formula & functional & remark & per-atom formation energy [eV atom⁻¹] \\
\hline
amorphous aluminum zirconium oxide (Zr/(Al+Zr) = 0.19) & ML-r²SCAN+rVV10 & a learned potential made the glass & -3.31 \\